Surrogate-model predictions (not calculations):

[ML-r2SCAN+rVV10] glassy Sn0.49B0.27Al0.15Ga0.09O1.75 (remark: a learned potential made the glass): E-modulus = 115 GPa